Rough figures, taken from calculations and perturbed at random

Crystal & Space group & System & Theory & Result \\
\hline
monoclinic HfO2 & P2_1/c & Ca-for-Hf substitution complexed with a W-for-Hf substitution & approximate hybrid DFT (HSE06) & E_bind for (Ca(Hf)-W(Hf))[3−] from Ca(Hf)[2−] + W(Hf)[−] (isolated defects minus complex) 0.2 eV \\
corundum (Al2O3) & - & Ga-for-Al substitution complexed with a Ti-for-Al substitution & approximate hybrid DFT (HSE06) & E_bind for EF at midgap (isolated defects minus complex) 0.12 eV \\
Si & - & native Si interstitial & approximate hybrid DFT (HSE06) & (0/−) charge transition level above the VBM 0.47 eV \\